Rough figures, taken from calculations and perturbed at random

Within approximate HSE06, B substituting for Be next to a vacancy on the Be site in bromellite (BeO) is found to have an energy of the +2/+1 transition above the valence band top of 0.57 eV.

The C_N-Ge_Si pair in beta-Si3N4 was studied in approximate HSE06, where its ε(0/-1) above the valence band maximum equals 2.27 eV.

A single Ti atom replacing Zr and Si at a site normally held by Zr side by side in monoclinic ZrO2 was studied in approximate HSE06 (remark: some electrons of Si_Zr–Ti_Zr(-2) may be the host's own), where its position of the -1/-2 level above the VBM equals 4.43 eV.

One Li atom in an interstitial position and substitutional Lu on the Hf site side by side in monoclinic HfO2 was studied in approximate HSE06 (remark: some electrons of Lu_Hf–Li_i(-1) may be the host's own), where its (0/-1) level measured from the valence band maximum equals 5.6 eV.

Within approximate HSE06, a complex of Mg substituting for Al and N substituting for O in α-Al2O3 (remark: Mg_Al–N_O(-2) is lower with its parts further apart) is found to have a location of ε(-1/-2) above the valence band edge of 4.07 eV.

Within approximate HSE06, interstitial N beside C on the Si site in diamond cubic Si (Fd-3m) is found to have a thermodynamic charge transition level (0/-1) from the valence band of 0.49 eV.

Within approximate HSE06, a Hf atom occupying a La site next to Hf on the La site in hexagonal La2O3 is found to have an energy of the +2/0 transition above the valence band top of 4.76 eV.

Substitutional Sc on the Ga site next to the Ga interstitial in wurtzite GaN (P63mc) was studied in approximate HSE06 (remark: Sc_Ga–Ga_i(+3) has rearranged away from the named sites; Sc_Ga–Ga_i(+1) has rearranged away from the named sites), where its +3/+1 ionization level above the VBM equals 2.7 eV.

Within approximate HSE06, a single N atom replacing O in the first coordination shell of La at a site normally held by Hf in HfZrO4 (Pc) (an ordered alloy) is found to have a thermodynamic 0/-2 level above the valence band of 2.41 eV.

Within approximate HSE06, Li at a Ga site paired with Ti in place of one Ga atom in β-Ga2O3 is found to have a ε(0/-1) above the valence band maximum of 1.4 eV.

Al on Si's site next to F on O's site in zircon-type HfSiO4 was studied in approximate HSE06 (remark: Al_Si–F_O(-2) has rearranged away from the named sites; the host may rearrange around Al_Si–F_O(-2)), where its transition level for 0/-2 relative to the VBM equals 6.54 eV.

An O_i interstitial beside zirconium on the indium site in bixbyite In2O3 (Ia-3) was studied in approximate HSE06, where its +2/+1 level, VBM-referenced equals 0.8 eV.

Within approximate HSE06, the nearest-neighbour pair of a single N atom replacing As and the Ga monovacancy in ZB GaAs is found to have a ε(-2/-3) referenced to the valence band edge of 0.6 eV.

A complex of C at an O site and a Li_i interstitial in α-quartz SiO2 (P3221) was studied in approximate HSE06 (remark: the host may rearrange around C_O–Li_i(+3); C_O–Li_i(+3) may not be converged; C_O–Li_i(+1) is lower with its parts further apart), where its ε(+3/+1) − E_V equals 1.49 eV.

Within approximate HSE06, the V_Ti-H_i complex in tetragonal SrTiO3 (remark: sensitive to the host's soft mode; the perfect host can distort, which the reference lacks; the host may rearrange around v_Ti–H_i(+1)) is found to have an energy of the +1/-3 transition above the valence band top of 1.49 eV.

Within approximate HSE06, the N_O-H_i complex in bixbyite Y2O3 is found to have a location of ε(0/-2) above the valence band edge of 3.97 eV.